Predictions of a model fitted to DFT for known or invented materials (not first-principles results):

## orthorhombic KAg$_2$In$_3$ in Cmcm
ML-r²SCAN results
intraband plasma frequency: 3.20 eV

## amorphous W54In22Sn18Ga6 oxide
ML-r²SCAN+rVV10 results
remark: a learned potential made the glass
ΔE$_{form}$: -2.08 eV/atom

## RbK2InAs2 in Ibam, orthorhombic
ML-r²SCAN and r²SCAN+rVV10 results
ε(0): 12.3

## In$_x$Ga$_{1-x}$Sb (x = 0.125)/In$_{0.4375}$Al$_{0.5625}$P$_{0.625}$Sb$_{0.375}$ heterojunction, strained to GaSb (001)
ML-HSE06 + SOC results
remark: this method failed a lab check
conduction band lineup (second layer measured from the first layer): 0.17 eV